Rough figures, taken from calculations and perturbed at random.

Within approximate r2SCAN+rVV10 with HSE06 band edges, the band offset CBM(ZnSnAs2) − CBM(Ge3N4) for the ZnSnAs2(110) [I-42d]/Ge3N4(10-10) [P31c] interface comes to -2.17 eV.
Going by approximate r2SCAN+rVV10 with HSE06 band edges, the band offset VBM(HfNBr) − VBM(SnSe2) for 1L-SnSe2/1L-HfNBr (remark: this method failed a lab check: barrier for holes) should be -0.27 eV.
[approximate DFT-r2SCAN] The peak energy of the highest guest-atom jump for diffusion of the Hf_Y-V_Y complex in bixbyite yttrium(III) oxide (Ia-3, #206, charge state -2) is about 2.86 eV.
The approximate DFT-HSE06 number for the E_seg (relative to bulk GaN) of Cu as an interstitial at the interface of In0.25Ga0.75N on GaN(0001) (2.85×10¹⁴ per cm²) is -0.5 eV.
In approximate PBE0, the transition level ε(0/-1) measured from the VBM associated with C at the O position neighboring C at the O position in alpha-quartz silicon dioxide (P3_221, #154) is 6.1 eV.
The band offset CBM(GaAs) − CBM(In0.4375Al0.125Ga0.4375P) obtained with approximate HSE06 + spin-orbit coupling for In0.4375Al0.125Ga0.4375P/GaAs on GaAs(110) is about -0.38 eV.
With exchange and correlation described by approximate DFT-r2SCAN, the association energy (Ga_Hf′ + Ta_Hf^× ⇌ (Ga_Hf–Ta_Hf)′, positive = bound) for Ta at the Hf position neighboring Ga at the Hf position in ordered Hf0.5Zr0.5O2 (Pc, #7, alloy in an ordered configuration) is 0.0 eV.
If you need the E_seg (relative to bulk Si0.5Ge0.5) for O as an interstitial at the interface of Si0.5Ge0.5 on Ge(001) (1.55×10¹⁴ per cm²) (remark: the alloy is an ordered stand-in), approximate DFT-HSE06 gives about 0.1 eV.
Note on C on O's site next to a vacancy of O in bixbyite In2O3 (Ia-3) (remark: C_O–v_O(+6) may not be converged): metastable transition level ε(+7/+6) measured from the VBM with approximate DFT-HSE06 is about 0.15 eV.
With approximate DFT-HSE06, the transition level ε(+1/-1) measured from the VBM for Si at the Ge position neighboring P at the Ge position in α-quartz germanium oxide (P3_121, #152) (remark: P_Ge–Si_Ge(-1) has rearranged away from the named sites; the host may rearrange around P_Ge–Si_Ge(-1)) is 5.39 eV.
Modelling a film of SrMg(110) [Pm-3m] on InAs(110) [F-43m] (remark: this method failed a lab check: a barrier's change between two metals on one substrate) with approximate r2SCAN+rVV10 with HSE06 band edges, one finds that the electron Schottky barrier is about -0.32 eV.
The predicted band offset VBM(Cu2CdSiTe4) − VBM(Si2CN4) for the Cu2CdSiTe4(110) [I-42m]/Si2CN4(100) [Aea2] interface, using approximate r2SCAN+rVV10 with HSE06 band edges, is 2.39 eV.
Question: For sulfur incorporated in the film on the silicon site surrounded by 4 titanium and 4 silicon atoms (site 12) in sample 1 of silicon contacted with amorphous Ti0.33Si0.67, what is the electron Schottky barrier shift ΔφBn in approximate HSE06 + spin-orbit coupling? Answer: about -0.13 eV.
This section concerns the H interstitial neighboring Mg at the Ga position in gallium(III) phosphide (GaP), whose association energy (neutral pair from neutral constituents, positive = bound) in approximate DFT-HSE06 is 2.5 eV.
The approximate DFT-HSE06 functional places the association energy (neutral pair from neutral constituents, positive = bound) for the H interstitial neighboring Sc at the Mg position in magnesia (MgO) at about 3.76 eV.
As for an O monovacancy neighboring Ge at the Ga position in monoclinic gallia (remark: Ge_Ga–v_O(+3) has rearranged away from the named sites), the transition level ε(+3/+1) measured from the VBM with approximate DFT-r2SCAN comes out at about 2.37 eV.
The approximate DFT-HSE06 data give the metastable transition level ε(+3/+2) measured from the VBM for F at the O position neighboring C at the O position in monoclinic gallia (remark: the host may rearrange around C_O–F_O(+3)) as 2.51 eV.
